Surrogate-model predictions

| crystal | functional | remark | result |
|---|---|---|---|
| I4/mmm La2BiO2(101)/Pm-3m PrHg(110) interface | surrogate r²SCAN+rVV10 | - | work of separation (WoS) 1.51 J/m^2 |
| P-6m2 MoP(10-11)/Fddd BaAu2P4(011) interface | surrogate r²SCAN+rVV10 | this method failed a lab check: work of separation | work of separation (WoS) 1.76 J/m^2 |
| Fm-3m Ir(110)/Fm-3m PbS(111) interface | surrogate r²SCAN+rVV10 | this method failed a lab check: work of separation | work of separation (WoS) 1.56 J/m^2 |
| Pt3Sn(111) on Ga2O3(010) (β-gallia structure) | surrogate r²SCAN+rVV10 | this method failed a lab check: a work of adhesion's change between two substrates | interfacial cleavage energy 1.68 J/m^2 |
| P6_3/mmc Ti2AlC(0001)/Pm-3n Nb3Te(110) interface | surrogate r²SCAN+rVV10 | - | work of separation (WoS) 3.96 J/m^2 |
| C2/m NbTe2(10-1)/Cmcm TaB(010) interface | surrogate r²SCAN+rVV10 | - | work of separation (WoS) 2.44 J/m^2 |
| Fm-3m Co2MnSi(211)/Pmmn Ag3Sn(021) interface | surrogate r²SCAN+rVV10 | - | work of separation (WoS) 2.51 J/m^2 |
| Fm-3m NaCl(100)/Fm-3m LiI(100) interface | surrogate r²SCAN+rVV10 | - | work of separation (WoS) 0.22 J/m^2 |